{"formula": "orthorhombic La-Co-Ga compound LaCo2Ga5", "sg": "Immm", "xc": "ML-r2SCAN", "remark": "probably metallic, and in good metals electrons carry most of the heat", "minimal lattice thermal conductivity (k_min) [W/m·K]": 0.820}